{"compound": "TeSeO4", "space_group": "P-1", "method": "ML-r2SCAN+rVV10", "K0 [GPa]": 32}
{"compound": "amorphous Al-doped HfO2 (21 cation % Al)", "method": "ML-r2SCAN+rVV10", "remark": "a learned potential made the glass", "elastic modulus [GPa]": 154}
{"compound": "UFe4Al8", "space_group": "I4/mmm", "system": "(101) surface", "method": "ML-DFT (r2SCAN)", "surface formation energy [J/m²]": 1.8}
{"compound": "amorphous Li54Sr46 oxide", "method": "ML-r2SCAN+rVV10", "remark": "a learned potential made the glass", "density ρ [g/cc]": 3.8}